{"compound": "ZrN(100) [Fm3̄m]/NiSb(0001) [P6₃/mmc] junction, coincidence cell 4", "method": "ML-r²SCAN+rVV10", "remark": "this method failed a lab check", "ideal work of separation (W_sep) [J m⁻²]": 2.7}
{"compound": "MnPd12Sn3", "space_group": "P4/mmm", "system": "(115) surface", "method": "ML-PBEsol", "E_vac − EF [eV]": 4.8}